Machine-learning estimates, not calculations

formula	functional	remark	work of separation W_sep [J/m^2]
body-centered cubic V (111) grown on orthorhombic ZrGe2 (001)	surrogate r2SCAN+rVV10	-	3.54
ThO2 (110) with a Sc (0001) overlayer	surrogate r2SCAN+rVV10	this method failed a lab check: a work of adhesion's change between two substrates	1.69
P-6m2 ZrTe(11-20) on P63/mmc Zr2InN(0001)	surrogate r2SCAN+rVV10	-	2.51
cubic YH2 (110) grown on cubic LiZn (111)	surrogate r2SCAN+rVV10	-	1.37
P4/nmm HfSiS(001) on P63/mmc Sm(0001)	surrogate r2SCAN+rVV10	-	1.89
D019 Ti3Al (0001) grown on hexagonal YSi2 (10-10)	surrogate r2SCAN+rVV10	-	3.16
OsO2 (101) with a Ce (001) overlayer	surrogate r2SCAN+rVV10	this method has passed no lab check, and failed one on pairs that react	4.98
orthorhombic Pd3S (111) grown on cubic CaTe (100)	surrogate r2SCAN+rVV10	this method failed a lab check: work of separation	1.44
3C-Ag (110) grown on tetragonal TiAl3 (112)	surrogate r2SCAN+rVV10	-	2.1
cubic PtAl (110) grown on cubic RhSi (100)	surrogate r2SCAN+rVV10	-	3.01
B2 TmTl (100) grown on rhombohedral RbSmS2 (0001)	surrogate r2SCAN+rVV10	this method failed a lab check: work of separation	0.44
tetragonal TiSb2 (101) grown on orthorhombic Cu3Ge (100)	surrogate r2SCAN+rVV10	-	1.83
tetragonal WSi2 (001) grown on trigonal IrGe4 (10-11)	surrogate r2SCAN+rVV10	-	2.79
B2 PrCd (100) grown on tetragonal InBi (001)	surrogate r2SCAN+rVV10	-	1.73
I41md NbAs(101) on I4/mmm La2BiO2(103)	surrogate r2SCAN+rVV10	-	1.36
orthorhombic FeAl6 (001) grown on post-perovskite CaPtO3 (010)	surrogate r2SCAN+rVV10	this method failed a lab check: work of separation	5.29
hexagonal CdSe (11-20) grown on spinel MgSc2S4 (110)	surrogate r2SCAN+rVV10	-	0.62
tetragonal NbPd3 (101) grown on hexagonal Re (10-10)	surrogate r2SCAN+rVV10	-	5.49
hexagonal SrPd5 (0001) grown on ε-Ni3N (0001)	surrogate r2SCAN+rVV10	-	3.89
cubic GaN (110) grown on β-Li3Sb (100)	surrogate r2SCAN+rVV10	-	1.98
cubic CoSi (100) grown on tetragonal Ba3TiS5 (001)	surrogate r2SCAN+rVV10	this method failed a lab check: work of separation	1.03
B2 PrCd (111) grown on hexagonal Co (0001)	surrogate r2SCAN+rVV10	-	2.94
spinel ZnCr2O4 (100) grown on tetragonal ZnSnAs2 (100)	surrogate r2SCAN+rVV10	-	1.69
orthorhombic TlAgTe (001) grown on rhombohedral MgPdF6 (0001)	surrogate r2SCAN+rVV10	-	1.13
cubic TiN (100) grown on hexagonal Re (0001)	surrogate r2SCAN+rVV10	-	2.82
P-6m2 MoP(10-11) on P4/mmm PdHg(101)	surrogate r2SCAN+rVV10	-	2.46
hexagonal WC (10-10) grown on orthorhombic perovskite SrNbO3 (101)	surrogate r2SCAN+rVV10	-	3.26
hexagonal LaZn5 (0001) grown on hexagonal TiB2 (0001)	surrogate r2SCAN+rVV10	-	4.54
trigonal MgBr2 (0001) grown on cubic NaCl (100)	surrogate r2SCAN+rVV10	-	0.16
cubic antiperovskite K3OI (100) grown on ferroelectric orthorhombic HfO2 (100)	surrogate r2SCAN+rVV10	-	2
P63/mmc Re(0001) on I4/mcm W5Si3(100)	surrogate r2SCAN+rVV10	-	3.71
hexagonal PtSb (10-11) grown on tetragonal Ti4O5 (100)	surrogate r2SCAN+rVV10	-	2.91